Surrogate-model predictions

1. Tl2PtCl6(110)/trigonal SiO2(01-11) stack: ML-r²SCAN+rVV10 work of separation 0.35 J/m²